Estimated by a model fitted to DFT

orthorhombic YCuS2 (100) on top of wurtz-stannite Cu2CdSiS4 (010) by ML-predicted r2SCAN+rVV10 -> work of separation W_sep 0.75 J m⁻²
hexagonal AuSn (0001) on top of cubic Pd3Sn (111) by ML-predicted r2SCAN+rVV10 -> work of separation W_sep 2.19 J m⁻²
I4/m Ta4N5(001) on Pm-3m HfRu(100) by ML-predicted r2SCAN+rVV10 -> work of separation W_sep 4.08 J m⁻²
cubic SrTl (111) on top of L12 ScRh3 (110) by ML-predicted r2SCAN+rVV10 -> work of separation W_sep 2.69 J m⁻²
fcc Cu (111) on top of monoclinic Zn2V2O7 (111) by ML-predicted r2SCAN+rVV10 (remark: this method failed a lab check: work of separation) -> work of separation W_sep 1.08 J m⁻²
P63/mmc PtSb(10-10) on Fm-3m BaO(100) by ML-predicted r2SCAN+rVV10 (remark: this method failed a lab check: work of separation) -> work of separation W_sep 0.47 J m⁻²
Cd (0001) on a Si-terminated Ti3SiC2 (0001) (312 MAX type) substrate by ML-predicted r2SCAN+rVV10 (remark: this method has passed no lab check, and failed one on pairs that react) -> work of separation W_sep 1.45 J m⁻²
NiAs-type RhTe (10-11) on top of rhombohedral RbTmO2 (10-11) by ML-predicted r2SCAN+rVV10 (remark: this method failed a lab check: work of separation) -> work of separation W_sep 0.76 J m⁻²
cubic HfN (100) on top of cubic BaF2 (111) by ML-predicted r2SCAN+rVV10 (remark: this method failed a lab check: work of separation) -> work of separation W_sep 0.95 J m⁻²
hexagonal Hf5Ge3 (10-10) on top of cubic ScAs (100) by ML-predicted r2SCAN+rVV10 -> work of separation W_sep 2.39 J m⁻²
perovskite SrBiO3 (011) on top of hexagonal InN (10-10) by ML-predicted r2SCAN+rVV10 -> work of separation W_sep 1.24 J m⁻²
P21/m TiS3(001) on P-421m AgYTe2(001) by ML-predicted r2SCAN+rVV10 -> work of separation W_sep 0.25 J m⁻²